A fitted model's guesses for real and hypothetical materials (not first-principles results):

ML-r²SCAN+rVV10 run on Cr2MoO5 (space group P21/c) finished: E_f = -2.3 eV atom⁻¹
ML-HSE run on glassy 49.7SrO–18.3Al₂O₃–32SiO₂ (mol%) (remark: a learned potential made the glass) finished: estimated bandgap with tail states = 5.1 eV
ML-r²SCAN+rVV10 run on TlBaAg₂Te₄ (space group I4mm, No. 107) finished: compression modulus = 40 GPa
ML-r²SCAN run on LaNi₃ deposited on Cd₂SeTe(001) finished: specific interface energy γ_i = -1.2 J m-2
an ML model of a dielectric-dependent hybrid + SOC run on Pb₀.₅Sr₀.₅HfO₃/BaTi₀.₇₅Sn₀.₂₅O₃ heterojunction (substrate: LaInO₃(001)) (remark: this method failed a lab check) finished: CBO (BaSn₀.₂₅Ti₀.₇₅O₃ relative to Sr₀.₅Pb₀.₅HfO₃) = -1.7 eV
ML-r²SCAN+D4 run on VSe₂I₂ (space group C2/m, No. 12) finished: compression modulus = 18 GPa
ML-r²SCAN run on K₂Pd(SCN)₄ (space group P2₁/c, No. 14) finished: compression modulus = 12 GPa
ML-HSE06 + SOC run on GaSb₀.₈₇₅As₀.₁₂₅/GaSb₀.₁₂₅As₀.₈₇₅ heterojunction (substrate: In₀.₄₃₇₅Ga₀.₅₆₂₅As(001)) (remark: this method failed a lab check) finished: VBO (GaAs₀.₁₂₅Sb₀.₈₇₅ relative to GaAs₀.₈₇₅Sb₀.₁₂₅) = 0.6 eV
an ML model of a learned potential run on amorphous Al45Si44La11 oxynitride with 12% N finished: density (d) = 3.2 g/cc
ML-r²SCAN with hybrid band edges run on amorphous Al0.8Ge0.2O1.16N0.29 on monolayer MoTe2 (remark: a learned potential made the glass; this method failed a lab check) finished: CBO (Al₀.₈Ge₀.₂O₁.₁₆N₀.₂₉ relative to MoTe₂) = 0.9 eV
an ML model of a dielectric-dependent hybrid + SOC run on BaGe₀.₂₅Sn₀.₇₅O₃/Ba₀.₅Sr₀.₅Hf₀.₇₅Sn₀.₂₅O₃ heterojunction (substrate: Sr₀.₅Pb₀.₅Zr₀.₅Sn₀.₅O₃(001)) (remark: this method failed a lab check) finished: VBO (BaSn₀.₇₅Ge₀.₂₅O₃ relative to Ba₀.₅Sr₀.₅Hf₀.₇₅Sn₀.₂₅O₃) = 0.2 eV
ML-r²SCAN+rVV10 with HSE06 band edges run on 1L-arsenene/Co(0001) interface (remark: this method failed a lab check) finished: n-type SBH = 0.7 eV
ML-HSE run on CuZn₂GaSe₄ (space group I4̄, No. 82) finished: estimated band gap E_g = 1.7 eV
ML-r²SCAN with HSE06 band edges run on Ag₂PdO₂(SeO₄) (space group P1̄, No. 2), N replacing Se, in the growth that favours it most (remark: further charges may be stable) finished: ΔH_f (E_F = E_VBM + E_g/2) = 3.5 eV
an ML model of a learned potential run on glassy Si₀.₇₉Y₀.₂₁O₁.₀₀₇N₀.₅₉₂ finished: density (d) = 3.2 g/cc
ML-HSE06 + SOC run on AlAs0.8125P0.1875/Si0.84375Ge0.15625 on Ge(110) (remark: this method failed a lab check) finished: CBO (Si₀.₈₄₃₇₅Ge₀.₁₅₆₂₅ relative to AlAs₀.₈₁₂₅P₀.₁₈₇₅) = -0.3 eV